Surrogate-model predictions

Calculations on Ag on Hf's site next to Sc on Hf's site in o-HfO2 [Pca21] with ML-HSE06 yield an energy gain upon Ag_Hf(-3) + Sc_Hf(-1) → Ag_Hf–Sc_Hf(-4) of -0.35 eV.
Calculations on the nearest-neighbour configuration of Ta on the Al sublattice and a single Fe interstitial in corundum (Al2O3) with surrogate HSE06 yield a binding energy (attraction positive) for Ta_Al(-2) + Fe_i(0) → Ta_Al–Fe_i(-2) of 1.51 eV.
Calculations on Ni on the Ga sublattice in the first coordination shell of In at a site normally held by Ga in wurtzite GaN with estimated HSE06 yield a binding energy (positive if they attract) (Fermi level at mid-gap) of -0.02 eV.
With ML-estimated HSE06, we obtain for In in place of one Si atom beside B replacing a Si atom in 3C-SiC a binding energy in the neutral charge state of 0.8 eV.
With surrogate HSE06, we obtain for the Y_Ga-Zn_i pair in crystalline InGaZnO4, with Ga and Zn ordered in rows a binding energy (positive if they attract) (Y_Ga(0) + Zn_i(0) → Y_Ga–Zn_i(0)) of 0.36 eV.
Calculations on the Al-on-Ga substitution with Al occupying one Ga site as its nearest neighbour in zinc-blende GaP with surrogate HSE06 yield a binding energy (positive if they attract) (Fermi level at mid-gap) of -0.01 eV.
With ML-predicted HSE06, we obtain for an extra Li atom between lattice sites adjacent to the W_La substitutional defect in hexagonal La2O3 a binding energy for all-neutral constituents of 1.05 eV.
Calculations on Sn on the Al sublattice directly beside P substituting for N in wurtzite AlN with estimated HSE06 yield a stabilization energy of the pair in P_N(+1) + Sn_Al(+1) → P_N–Sn_Al(+2) of -0.37 eV.
With ML-estimated HSE06, we obtain for boron in place of one aluminum atom next to tin on the lanthanum site in rhombohedral LaAlO3 a neutral binding energy of 0.24 eV.
Calculations on a complex of substitutional Si on the O site and Si substituting for Ga at nearest-neighbour separation in β-Ga2O3 with ML-HSE06 yield an energy released by the reaction Si_Ga(+1) + Si_O(-2) → Si_Ga–Si_O(-1) of 1.25 eV.
With surrogate HSE06, we obtain for the Ca-on-Si substitution as a nearest neighbour of Sn on the Si sublattice in α-quartz SiO2 a defect-pair binding energy for Ca_Si(-2) + Sn_Si(0) → Ca_Si–Sn_Si(-2) of 0.02 eV.
With ML-HSE06, we obtain for the Ge_B-F_i pair in bulk hexagonal BN an energy lowering upon pairing, Ge_B(0) + F_i(-1) → Ge_B–F_i(-1) of 0.85 eV.
Calculations on O replacing a C atom next to an extra, interstitial C atom in cubic diamond (C) with ML-predicted HSE06 yield a binding energy (attraction positive) for O_C(0) + C_i(0) → O_C–C_i(0) of 5.34 eV.
With ML-predicted HSE06, we obtain for the nearest-neighbour pair of Ti at a site normally held by Hf and the Sr_Hf substitutional defect in HfSiO4 [I41/amd] a pair binding energy for a Fermi level at the valence band's top of 0.11 eV.
Calculations on P at a site normally held by S paired with Hf on the Mo sublattice at nearest-neighbour distance in bulk 2H-MoS2 with estimated HSE06 yield a complex binding energy, Hf_Mo(0) + P_S(-1) → Hf_Mo–P_S(-1) of 0.16 eV.
Calculations on substitutional C on the O site paired with substitutional Sr on the Hf site at nearest-neighbour distance in HfZrO4 [Pc] (an ordered alloy) with surrogate HSE06 yield a binding energy for C_O(+2) + Sr_Hf(-2) → C_O–Sr_Hf(0) of 1.34 eV.
With estimated HSE06, we obtain for Ag on Ga's site next to Sr on Ga's site in ZB GaAs a binding energy for Ag_Ga(-1) + Sr_Ga(-1) → Ag_Ga–Sr_Ga(-2) of -0.06 eV.
With ML-estimated HSE06, we obtain for the nearest-neighbour pair of a single Re atom replacing Si and a single Re atom replacing Si in zircon, ZrSiO4 a pair binding energy at total charge -2 of 0.97 eV.
With ML-HSE06, we obtain for Te on O's site next to interstitial H in rutile SnO2 [P42/mnm] a binding energy (positive if they attract) (Te_O(0) + H_i(+1) → Te_O–H_i(+1)) of 0.27 eV.
With estimated HSE06, we obtain for interstitial Li next to interstitial Li in wurtzite ZnO a Fermi-level-dependent binding energy at the conduction band's bottom of -0.32 eV.
With ML-predicted HSE06, we obtain for La at a site normally held by Ti directly beside Ca at a site normally held by Ti in tetragonal SrTiO3 an association energy for Ca_Ti(-2) + La_Ti(-1) → Ca_Ti–La_Ti(-3) of -0.2 eV.
With ML-estimated HSE06, we obtain for a nitrogen interstitial beside a W_In substitution in bixbyite In2O3 a binding energy (Fermi level at the host's own trapped hole's level) of -2.34 eV.
With estimated HSE06, we obtain for As occupying one In site and a single La atom replacing In side by side in zinc-blende InP a binding energy for all-neutral constituents of 0.34 eV.
Calculations on Ba on W's site next to P on S's site in bulk 2H-WS2 with estimated HSE06 yield an equilibrium binding energy at the conduction band's bottom of -1.01 eV.
With estimated HSE06, we obtain for Si substituting for N and the Li_Si substitutional defect on neighbouring sites in β-Si3N4 a binding energy (positive if they attract) (Fermi level at mid-gap) of 4.09 eV.
With surrogate HSE06, we obtain for a nearest-neighbor pair of Sr in place of one Zn atom and a Mn atom occupying a Zn site in zinc-blende ZnS a charge-conserving binding energy for Mn_Zn(-1) + Sr_Zn(0) → Mn_Zn–Sr_Zn(-1) of 0.09 eV.
With ML-estimated HSE06, we obtain for W at a Zr site next to a C_i interstitial in monoclinic ZrO2 [P21/c] a binding energy (positive if they attract) (W_Zr(+2) + C_i(+4) → W_Zr–C_i(+6)) of -1.18 eV.
With surrogate HSE06, we obtain for B on Si's site next to Cl on Si's site in diamond cubic Si a fixed-charge binding energy (q = +2) of 1.38 eV.
With ML-HSE06, we obtain for Si at a site normally held by Sn next to C on the O sublattice in alpha-SnO [P4/nmm] a binding energy of the +4 complex of 1.17 eV.
With ML-estimated HSE06, we obtain for a complex of the As-on-O substitution and Si at a site normally held by Ce at nearest-neighbour separation in ceria (CeO2) [Fm-3m] a fixed-charge binding energy (q = +5) of 2.4 eV.
Calculations on the nearest-neighbour configuration of the P_Zn substitutional defect and substitutional Ca on the Zn site in zinc-blende ZnSe with surrogate HSE06 yield a binding energy of the pair in charge state +1 of 0.32 eV.